Estimated by a model fitted to DFT

Q: What does ML-predicted HSE06 give for the nearest-neighbour configuration of substitutional Ge on the Zr site and Ga on the O sublattice in baddeleyite (ZrO2)?
A: The defect-pair binding energy for Ga_O(+3) + Ge_Zr(0) → Ga_O–Ge_Zr(+3) is 2.11 eV.

Q: What does ML-predicted HSE06 give for the Sb_Zn-Y_Zn pair in crystalline InGaZnO4, with Ga and Zn ordered in rows?
A: The binding energy (positive if they attract) (Sb_Zn(+3) + Y_Zn(+1) → Sb_Zn–Y_Zn(+4)) is -0.81 eV.

Task: estimate the estimated HSE06 result for the P-on-As substitution and a single H interstitial side by side in zinc-blende GaAs.
Answer: charge-conserving binding energy for P_As(0) + H_i(+1) → P_As–H_i(+1) 0.42 eV

Task: estimate the estimated HSE06 result for Se substituting for C and N occupying one Si site on neighbouring sites in 4H-SiC (space group P63mc).
Answer: energy released by the reaction N_Si(0) + Se_C(+1) → N_Si–Se_C(+1) 2.94 eV

Q: What does surrogate HSE06 give for a single C interstitial as a nearest neighbour of one Mn atom in place of a host Y atom in cubic Y2O3?
A: The complex binding energy for total charge -3 is 0.06 eV.

Q: What does ML-predicted HSE06 give for P occupying one O site with the Zr-on-Si substitution as its nearest neighbour in alpha-quartz SiO2 (space group P3221)?
A: The neutral complex dissociation energy is 0.33 eV.

Q: What does estimated HSE06 give for the 1NN complex of Re at a site normally held by Al with the Se-on-O substitution in α-Al2O3?
A: The binding energy associated with Re_Al(-2) + Se_O(0) → Re_Al–Se_O(-2) is 0.97 eV.

Q: What does estimated HSE06 give for the V_O-C_i complex in β-Ga2O3?
A: The reaction energy gain for v_O(+2) + C_i(+2) → v_O–C_i(+4) is -0.84 eV.

Q: What does estimated hybrid DFT (HSE06) give for Te on Si's site next to interstitial vanadium (V, which isn't a vacancy) in diamond cubic Si (space group Fd-3m)?
A: The association energy for neutral pair from neutral constituents (isolated defects minus complex) is 0.98 eV.

Q: What does ML-estimated HSE06 give for the Cl_i defect and interstitial Fe on neighbouring sites in C (space group Fd-3m)?
A: The charge-conserving binding energy for Cl_i(0) + Fe_i(0) → Cl_i–Fe_i(0) is 2.3 eV.

Q: What does ML-HSE06 give for a complex of substitutional hafnium on the zinc sublattice and a H_i interstitial in wurtzite ZnO (space group P63mc)?
A: The complex binding energy with E_F at the valence band's top is -0.91 eV.

Q: What does surrogate HSE06 give for substitutional Ge on the Sn sublattice next to a Se atom occupying an O site in tetragonal rutile SnO2?
A: The binding energy of the neutral pair is 0.31 eV.